Learned estimates of DFT results for real and hypothetical materials (not calculations).

ML-r2SCAN+rVV10 run on bilayer NbRhSe4 (remark: this method failed a lab check) finished: work of separation = 0.354 J/m²
ML-r2SCAN+rVV10 run on bilayer Ni2BiTe2 (remark: this method failed a lab check) finished: work of separation = 0.443 J/m²
ML-r2SCAN+rVV10 run on two-layer Pd2BiSe2 slab (remark: this method failed a lab check) finished: work of separation = 0.569 J/m²
ML-r2SCAN+rVV10 run on two-layer Mg3Ge2O5(OH)4 slab (remark: this method failed a lab check) finished: work of separation = 0.348 J/m²
ML-r2SCAN+rVV10 run on two-layer LuHCl slab (remark: this method failed a lab check) finished: work of separation = 0.236 J/m²
ML-r2SCAN+rVV10 run on two-layer BiAsO3 slab (remark: this method failed a lab check) finished: work of separation = 0.372 J/m²
ML-r2SCAN+rVV10 run on two-layer Nb3I8 slab (remark: this method failed a lab check) finished: work of separation = 0.246 J/m²
ML-r2SCAN+rVV10 run on two-layer NaInI4O12 slab (remark: this method failed a lab check) finished: work of separation = 0.756 J/m²